Estimates for ideal, clean interfaces

Ru(10-11)/Nb5Si3(100) by estimated r2SCAN+rVV10 → work of separation 5.09 J/m²
Cu(111)/OsSb2(010) by estimated r2SCAN+rVV10 (remark: this method failed a lab check: work of separation) → work of separation 1.94 J/m²
R-3m PdCoO2(0001) on R-3m LiPb(01-12) by estimated r2SCAN+rVV10 → work of separation 3.12 J/m²
NbP(103)/LuRh2(110) by estimated r2SCAN+rVV10 → work of separation 3.53 J/m²
K2S(110)/YPtSb(110) by estimated r2SCAN+rVV10 → work of separation 0.74 J/m²
Ba2Nb5O9(001)/ZrOS(110) by estimated r2SCAN+rVV10 (remark: this method failed a lab check: work of separation) → work of separation 1.17 J/m²
TaNi2(112)/InGaAs2(100) [zincblende (110)] by estimated r2SCAN+rVV10 (remark: this method failed a lab check: work of separation) → work of separation 2.23 J/m²
LaBO3(101)/ZnP2(001) by estimated r2SCAN+rVV10 → work of separation 0.96 J/m²
cubic ZrO2(110)/Tm2O3(110) by estimated r2SCAN+rVV10 → work of separation 2.92 J/m²
SrMg(111)/LiZn(111) by estimated r2SCAN+rVV10 → work of separation 1.3 J/m²
Cu3VSe4(100)/ZnSb(100) by estimated r2SCAN+rVV10 → work of separation 0.57 J/m²
IrGe4(0001)/Ru(0001) by estimated r2SCAN+rVV10 → work of separation 3.65 J/m²
Fm-3m CoSi2(111) on Cmcm ScGe(111) by estimated r2SCAN+rVV10 → work of separation 2.37 J/m²
CuAu(101) on Pd2Si(11−21) (Fe2P structure) by estimated r2SCAN+rVV10 (remark: this method has passed no lab check, and failed one on pairs that react) → work of separation 2.66 J/m²
TiRu(100)/SrCl2(111) by estimated r2SCAN+rVV10 (remark: this method failed a lab check: work of separation) → work of separation 0.75 J/m²
Fm-3m LaTe(100) on Fm-3m LiF(100) by estimated r2SCAN+rVV10 (remark: this method failed a lab check: work of separation) → work of separation 0.29 J/m²
Ni2Ge(100)/TaB(010) by estimated r2SCAN+rVV10 → work of separation 4.56 J/m²
AuSn4(001)/SiSe2(100) by estimated r2SCAN+rVV10 (remark: this method failed a lab check: work of separation) → work of separation 0.24 J/m²
Fm-3m Pd(111) on I4/mcm Hf2Ge(112) by estimated r2SCAN+rVV10 → work of separation 4.63 J/m²
ZrPtGe(001)/Tl2PtCl6(111) by estimated r2SCAN+rVV10 (remark: this method failed a lab check: work of separation) → work of separation 1.1 J/m²
Cu(111) on NbSi2(11−21) (C40 structure) by estimated r2SCAN+rVV10 (remark: this method has passed no lab check, and failed one on pairs that react) → work of separation 3.39 J/m²
Cmmm CdUO4(010) on F-43m BN(110) by estimated r2SCAN+rVV10 → work of separation 1.36 J/m²
Mg(10-11)/Dy(0001) by estimated r2SCAN+rVV10 → work of separation 1.75 J/m²
CaO2H2(0001)/CaH2(001) by estimated r2SCAN+rVV10 → work of separation 0.8 J/m²